Values estimated by a neural network for real and hypothetical materials (not simulated directly):

monoclinic Sc2S5 in No. 14
functional: ML-DD-r2SCANH with spin-orbit coupling
predicted bandgap: 2.01 eV

triclinic Na6Mg33Sn6As30P2 in No. 2
functional: ML-HSE06
predicted bandgap: 1.42 eV

monoclinic Ba3Al2V2Si2Te2O19 in No. 15
functional: ML-HSE06
predicted bandgap: 4.55 eV

(NO2)(AsF6) in C2/m
functional: ML-HSE06
predicted bandgap: 5.92 eV